## melt-quenched amorphous Nb0.83Ti0.17Ox
ML-DFT (r2SCAN) results
remark: a learned potential made the glass
dielectric constant κ (static): 25.6

## melt-quenched amorphous Ga0.5Si0.28Zr0.12Al0.1Ox
ML-DFT (r2SCAN) results
remark: a learned potential made the glass
dielectric constant κ (static): 9.4

## melt-quenched amorphous Ca0.56H0.23Si0.21 (2.272 g/cc)
ML-DFT (r2SCAN) results
remark: a learned potential made the glass
dielectric constant κ (static): 14.8

## melt-quenched amorphous silicon titanium oxynitride (Si0.89Ti0.11O1.556N0.296)
ML-DFT (r2SCAN) results
remark: a learned potential made the glass
dielectric constant κ (static): 5.34

## melt-quenched amorphous La0.48Hf0.28P0.16Nb0.08Ox
ML-DFT (r2SCAN) results
remark: a learned potential made the glass
dielectric constant κ (static): 19.0

## melt-quenched amorphous In0.41Sn0.22Si0.2Hf0.17Ox
ML-DFT (r2SCAN) results
remark: a learned potential made the glass
dielectric constant κ (static): 13.5

## amorphous Al50C34Zr16 oxide
ML-DFT (r2SCAN) results
remark: a learned potential made the glass
dielectric constant κ (static): 8.9

## amorphous Ta66Al21La13 oxide
ML-DFT (r2SCAN) results
remark: a learned potential made the glass
dielectric constant κ (static): 16.6

## melt-quenched amorphous Si0.81B0.12Zr0.07Ox
ML-DFT (r2SCAN) results
remark: a learned potential made the glass
dielectric constant κ (static): 4.20

## amorphous Ni85Si15 oxide
ML-DFT (r2SCAN) results
remark: a learned potential made the glass
dielectric constant κ (static): 10.6

## melt-quenched amorphous hafnium aluminum oxynitride (Hf0.82Al0.18O1.611N0.199)
ML-DFT (r2SCAN) results
remark: a learned potential made the glass
dielectric constant κ (static): 18.7

## amorphous Si57Al23Sn20 oxide
ML-DFT (r2SCAN) results
remark: a learned potential made the glass
dielectric constant κ (static): 6.12

## melt-quenched amorphous Nb0.57Al0.34Ti0.09Ox
ML-DFT (r2SCAN) results
remark: a learned potential made the glass
dielectric constant κ (static): 17.1

## melt-quenched amorphous Zn0.61Al0.39Ox
ML-DFT (r2SCAN) results
remark: a learned potential made the glass
dielectric constant κ (static): 10.5

## amorphous Co67Ag23Nb10 oxide
ML-DFT (r2SCAN) results
remark: a learned potential made the glass
dielectric constant κ (static): 16.2

## melt-quenched amorphous Nb0.56Ti0.28Zr0.16Ox
ML-DFT (r2SCAN) results
remark: a learned potential made the glass
dielectric constant κ (static): 25.5

## melt-quenched amorphous In0.5Al0.23Si0.19Sn0.08Ox
ML-DFT (r2SCAN) results
remark: a learned potential made the glass
dielectric constant κ (static): 11.6

## melt-quenched amorphous HfGeSiOx (Hf:Ge:Si = 53:32:15)
ML-DFT (r2SCAN) results
remark: a learned potential made the glass
dielectric constant κ (static): 11.7

## melt-quenched amorphous silicon lanthanum zirconium oxynitride (Si0.8La0.17Zr0.03O1.059N0.57)
ML-DFT (r2SCAN) results
remark: a learned potential made the glass
dielectric constant κ (static): 9.5

## melt-quenched amorphous S0.62B0.38
ML-DFT (r2SCAN) results
remark: a learned potential made the glass
dielectric constant κ (static): 5.73

## amorphous Ge57B25Pb18 oxide
ML-DFT (r2SCAN) results
remark: a learned potential made the glass
dielectric constant κ (static): 8.1

## melt-quenched amorphous aluminum lanthanum oxynitride (Al0.73La0.27O1.036N0.309)
ML-DFT (r2SCAN) results
remark: a learned potential made the glass
dielectric constant κ (static): 14.1

## melt-quenched amorphous La0.72Nb0.17W0.11Ox
ML-DFT (r2SCAN) results
remark: a learned potential made the glass
dielectric constant κ (static): 23.4

## melt-quenched amorphous Si0.41Hf0.38Ti0.15La0.06Ox
ML-DFT (r2SCAN) results
remark: a learned potential made the glass
dielectric constant κ (static): 11.5

## melt-quenched amorphous Nb0.62H0.38 (2.067 g/cc)
ML-DFT (r2SCAN) results
remark: a learned potential made the glass
dielectric constant κ (static): 16.1

## melt-quenched amorphous SiNH (atomic ratio Si:N:H = 44:29:27, 1.985 g/cc)
ML-DFT (r2SCAN) results
remark: a learned potential made the glass
dielectric constant κ (static): 7.24

## melt-quenched amorphous Hf0.82Nb0.12Y0.06Ox
ML-DFT (r2SCAN) results
remark: a learned potential made the glass
dielectric constant κ (static): 19.9

## amorphous Ni36La33B17P14 oxide
ML-DFT (r2SCAN) results
remark: a learned potential made the glass
dielectric constant κ (static): 14.2

## melt-quenched amorphous aluminum silicon phosphorus oxynitride (Al0.68Si0.27P0.05O0.86N0.55)
ML-DFT (r2SCAN) results
remark: a learned potential made the glass
dielectric constant κ (static): 8.5

## melt-quenched amorphous Hf0.5Ca0.26Ta0.15Al0.09Ox
ML-DFT (r2SCAN) results
remark: a learned potential made the glass
dielectric constant κ (static): 16.5

## melt-quenched amorphous Si0.71Ba0.2Al0.09Ox
ML-DFT (r2SCAN) results
remark: a learned potential made the glass
dielectric constant κ (static): 6.65

## amorphous Ge25Ti30Te45
ML-DFT (r2SCAN) results
remark: a learned potential made the glass
dielectric constant κ (static): 22.5